ML-r2SCAN meta-GGA predicts that Zr5Rh2Al4 (space group Pbam, No. 55) has an intraband plasma frequency of 2.53 eV. ML-r2SCAN meta-GGA predicts that B49W35Nb16 glass (remark: a learned potential made the glass; the modulus is about 15% above a fully relaxed glass's) has a modulus of elasticity in tension of 293 GPa. ML-HSE06 with spin–orbit coupling gives InAs0.1875P0.8125/GaAs0.875Sb0.125 on In0.3125Ga0.6875As(001) (remark: this method failed a lab check) a valence band lineup (first layer measured from the second layer) of -0.42 eV. ML-r2SCAN meta-GGA predicts that MgPd on ZnS(001) has an interface energy E_int of 0.29 J m-2. ML-r2SCAN+rVV10 with HSE06 band edges predicts that Pnma Sb2Se3(100) on a P2_13 RuGe(100) substrate has a valence band lineup (film measured from the substrate) of -0.60 eV. ML-r2SCAN meta-GGA predicts that Sc4MgB4ON2 (space group P-3m1) has an estimated E_g of 0.00 eV. ML-r2SCAN meta-GGA gives a FeAuGe2(011) slab (space group P2_1, No. 4) an E_surf of 0.71 J m-2. ML-r2SCAN meta-GGA predicts that a SrMo2TeO9(001) slab (space group P2_1, No. 4) (from the bulk band edges) has a VBM depth below vacuum of 8.01 eV. ML-r2SCAN meta-GGA gives Al0.66La0.27Lu0.07OxNy glass (N/(N+O) = 0.5) (remark: a learned potential made the glass) a static relative permittivity ε_r of 15.7. ML-r2SCAN meta-GGA predicts that Pm3Sn3Hg6Se4S2 (space group P2/m, No. 10) has a bulk resistivity at room temperature of 70 micro-ohm cm. ML-r2SCAN+rVV10 predicts that Cs2CdSiSe4 (space group I-42m, No. 121) has an electron effective mass m* of 0.40 m_e. ML-r2SCAN meta-GGA predicts that CsBaAlF6 (space group Cc) (temperature: 300) has a r2SCAN-BTE orientationally averaged lattice thermal conductivity at 300 K in the isotopically pure limit of 0.79 W m⁻¹ K⁻¹. ML-HSE06 hybrid DFT predicts that Ru substituting for Sc in ScAlSb2 (space group I-42d, No. 122) (remark: further charges may be stable) has a (-/0) thermodynamic transition level above the valence band edge of 0.81 eV. ML-r2SCAN with HSE06's shift predicts that Se74Ti15Sn11 glass (remark: a learned potential made the glass; this method failed a lab check) has an estimated Tauc gap of 1.32 eV. an ML model of a dielectric-dependent hybrid with spin–orbit coupling gives BiScO3/CaHfO3, coherently strained to (001)-oriented Ca0.5Pb0.5Hf0.25Sn0.75O3 (remark: this method failed a lab check) a valence band lineup (first layer measured from the second layer) of 1.17 eV. ML-r2SCAN meta-GGA predicts that dilute-limit Sn incorporation in Ir (iridium) (space group Fm-3m, No. 225) has an enthalpy of solution from the pure element of 0.57 eV.